Calculated results with some random noise added

approximate HSE06 gives Mo_i(+2) in fluorite CaF2 (remark: r2SCAN's barrier changed by -0.50 eV from the smaller supercell to the larger, so it may not be converged in the cell's size; The program warned of excitonic_instability at the lowest form or on the highest hop, so an electronic state may not be the lowest; At the highest saddle the closed shell isn't the lowest electronic state; If the spin changes on the way, to 2 unpaired electrons, the barrier in r2SCAN in the smaller cell could be as low as 3.77 eV; If the spin changes on the way, to 4 unpaired electrons, the barrier in r2SCAN could be as low as 2.74 eV; If the spin changes on the way, to 4 unpaired electrons, the barrier in HSE06 could be as low as 2.74 eV) a migration enthalpy (in all three dimensions) of 3.52 eV. approximate HSE06 predicts that the 1NN complex of F occupying one O site with an extra H atom between lattice sites in θ-Al2O3 has a reaction energy gain for F_O(+1) + H_i(+1) → F_O–H_i(+2) of -0.57 eV. approximate HSE06 gives the Sn-on-Hf substitution immediately neighbouring the Mg_Hf substitutional defect in monoclinic HfO2 a binding energy when E_F lies at mid-gap of 0.06 eV. approximate HSE06 gives the Ta-on-W substitution directly beside Cl at a site normally held by Se in bulk 2H-WSe2 a binding energy (positive if they attract) (Cl_Se(+1) + Ta_W(-1) → Cl_Se–Ta_W(0)) of 0.72 eV.